Neural-network predictions for known or invented materials (not first-principles results)

* a-Ni0.71Y0.29: ML-r²SCAN (remark: a learned potential made the glass) formation energy -0.23 eV per atom
* melt-quenched amorphous aluminum tantalum oxynitride (Al0.96Ta0.04O0.631N0.606): ML-r2SCAN+rVV10 (remark: a learned potential made the glass) formation energy -2.24 eV per atom